These calculated values have been blurred a little, so none is exact.

Note on vanadium at an interstitial site adjacent to a substitutional Au dopant in c-elemental silicon: binding energy (positive if they attract) (between neutral defects) with approximate HSE06 is 2.0 eV.
System: Mg on Ga's site next to interstitial H in zinc-blende GaP (F-43m); functional: approximate HSE06; metastable transition level above valence band (-1/-2): 1.1 eV.
Based on approximate r2SCAN, the binding energy (positive if they attract) (Ge_La(+1) + O_i(0) → Ge_La–O_i(+1)) for the O_i-Ge_La associate in hexagonal lanthanum sesquioxide (#164) is estimated at about -0.1 eV.
What does approximate HSE06 give for the binding energy (positive if they attract) (between neutral defects) of Ge on Si's site next to interstitial Fe in diamond cubic Si (Fd-3m)? 0.36 eV.
Within the approximate HSE06+SOC approximation, the shift of the electron barrier for Se at film void site 3 (neighbors Ti ×1, Si ×6) in a-Ti0.50Si0.50/Si contact stack sample #22 takes the value about -0.05 eV.
This section concerns the Hf_Zr-Hf_Zr associate in monoclinic zirconium(IV) oxide (#14), whose lowest energy found relative to the nearest pair (charge 0, 4.56 Å apart) in approximate r2SCAN is about 0.0 eV.
According to approximate HSE06, the migration barrier (within the (0 0 1) plane) for Si migration by the vacancy mechanism in GaN (P63mc, wurtzite, on Ga's site, paired with a vacancy of Ga, charge -2) equals 4.1 eV.
Applied to the Ge/Si0.25Ge0.75(001) heterojunction with an interfacial Ge or Si atom replaced by Sn (1.59×10¹⁴ cm⁻²) (remark: the alloy is an ordered stand-in), approximate r2SCAN gives the energy relative to the main interface site (in place of Ge, in the first atomic layer of Si0.25Ge0.75) as 0.0 eV.
As for the In_Zn-Ag_Zn associate in wurtzite zinc monoxide (#186), the lowest energy found relative to the nearest pair (charge 0, 4.56 Å apart) with approximate r2SCAN comes out at 0.3 eV.
For the H_i-C_Si associate in β-trisilicon tetranitride, approximate HSE06 gives the binding energy (positive if they attract) (C_Si(0) + H_i(-1) → C_Si–H_i(-1)) as 1.83 eV.
With approximate HSE06, the migration barrier (within the (0 0 1) plane) for C_i diffusion in bulk 2H-moly disulfide (#194, neutral) is about 2.16 eV.
The approximate HSE06 prediction for the binding energy (positive if they attract) (Fermi level at mid-gap) of Zn on Al's site next to interstitial Cu in α-Al2O3 (R-3c) (remark: Zn_Al–Cu_i can rearrange into a lower defect) is 0.7 eV.
